Estimated by a model fitted to DFT

With ML-estimated HSE06, we obtain for interstitial N adjacent to a substitutional O impurity at the N site in beta-silicon nitride [P6₃/m, No. 176] (remark: shallow levels aren't counted) a double donor level (2+/1+) above Ev of 0.02 eV.

With surrogate HSE06, we obtain for C on Ge's site next to interstitial Fe in diamond-cubic Ge [Fd-3m] (remark: shallow levels aren't counted) a donor level (1+/0) above Ev of 0.47 eV.

Calculations on a missing W atom adjacent to a substitutional Ca impurity at the W site in 2H-tungsten diselenide with surrogate HSE06 (remark: shallow levels aren't counted) yield a double acceptor level (1-/2-) above Ev of 0.84 eV.

Calculations on Bi on Si's site next to Li on Si's site in diamond cubic Si [Fd-3m] with ML-predicted HSE06 (remark: shallow levels aren't counted) yield a donor level (1+/0) above Ev of 0.09 eV.

With surrogate HSE06, we obtain for a substitutional P impurity at the N site adjacent to a substitutional Hf impurity at the Al site in wurtzite aluminum nitride (remark: shallow levels aren't counted) an acceptor level (0/1-) above Ev of 5.2 eV.

With surrogate HSE06, we obtain for a substitutional Ti impurity at the Zr site adjacent to a substitutional I impurity at the O site in monoclinic zirconium dioxide (remark: shallow levels aren't counted) an acceptor level (0/1-) above Ev of 4.78 eV.

Calculations on a substitutional Te impurity at the O site adjacent to a substitutional Lu impurity at the Ga site in β-gallium(III) oxide [C2/m, No. 12] with estimated HSE06 (remark: shallow levels aren't counted) yield a transition level (4+/2+) above Ev of 0.91 eV.

Calculations on a substitutional S impurity at the O site adjacent to a substitutional Mn impurity at the Sn site in rutile tin dioxide [P4₂/mnm, No. 136] with surrogate HSE06 (remark: shallow levels aren't counted) yield a triple donor level (3+/2+) above Ev of 1.18 eV.

With ML-estimated HSE06, we obtain for an interstitial Cu atom adjacent to a substitutional S impurity at the Si site in 4H-silicon carbide [P6₃mc, No. 186] (remark: shallow levels aren't counted) an acceptor level (0/1-) above Ev of 2.88 eV.

Calculations on an interstitial Mn atom adjacent to a substitutional La impurity at the Sc site in cubic scandia with ML-estimated HSE06 (remark: shallow levels aren't counted) yield a triple donor level (3+/2+) above Ev of 1.83 eV.

With ML-estimated HSE06, we obtain for Sn on B's site next to interstitial O in h-BN [P63/mmc] (remark: shallow levels aren't counted) a transition level (1+/1-) above Ev of 1.68 eV.

With ML-predicted HSE06, we obtain for Y on Hf's site next to interstitial Fe in HfO2 [Pca21] (remark: shallow levels aren't counted) a double donor level (2+/1+) above Ev of 2.06 eV.

With surrogate HSE06, we obtain for a substitutional Te impurity at the O site adjacent to a substitutional Sc impurity at the Mg site in magnesium oxide [Fm3̄m, No. 225] (remark: shallow levels aren't counted) an acceptor level (0/1-) above Ev of 6.3 eV.

Calculations on a missing Y atom adjacent to a substitutional Zn impurity at the Y site in cubic yttria [Ia3̄, No. 206] with estimated HSE06 (remark: shallow levels aren't counted) yield a triple acceptor level (2-/3-) above Ev of 2.22 eV.

With ML-HSE06, we obtain for an interstitial Na atom adjacent to a substitutional C impurity at the O site in alpha-aluminum oxide (remark: shallow levels aren't counted) a transition level (4+/3+) above Ev of 1.81 eV.

Calculations on a substitutional Ti impurity at the Ga site adjacent to a substitutional Si impurity at the Ga site in wurtzite gallium nitride with ML-predicted HSE06 (remark: shallow levels aren't counted) yield a double donor level (2+/1+) above Ev of 2.35 eV.

Calculations on a substitutional Zn impurity at the Hf site adjacent to a substitutional Fe impurity at the Hf site in HZO [Pc, No. 7] (ordered mixed crystal) with estimated HSE06 (remark: shallow levels aren't counted) yield a double donor level (2+/1+) above Ev of 0.42 eV.

Calculations on B on Ca's site next to interstitial Co in CaF2 [Fm-3m] with ML-HSE06 (remark: shallow levels aren't counted) yield a double donor level (2+/1+) above Ev of 6.2 eV.

Calculations on a missing Sb atom adjacent to a substitutional O impurity at the Sb site in cubic gallium antimonide with ML-predicted HSE06 (remark: shallow levels aren't counted) yield a transition level (2+/0) above Ev of 0.12 eV.

Calculations on Sn on Si's site next to Sn on Si's site in α-quartz SiO2 [P3221] with ML-predicted HSE06 (remark: shallow levels aren't counted) yield an acceptor level (0/1-) above Ev of 5.94 eV.

With surrogate HSE06, we obtain for K on Mo's site next to Ta on Mo's site in 2H-MoS2 [P63/mmc] (remark: shallow levels aren't counted) a triple acceptor level (2-/3-) above Ev of 1.22 eV.

With surrogate HSE06, we obtain for an interstitial Fe atom adjacent to a substitutional Ga dopant in diamond (carbon) (remark: shallow levels aren't counted) a donor level (1+/0) above Ev of 2.07 eV.

With ML-predicted HSE06, we obtain for C on O's site next to Cd on In's site in bixbyite In2O3 [Ia-3] (remark: shallow levels aren't counted) a transition level (5+/3+) above Ev of 1.87 eV.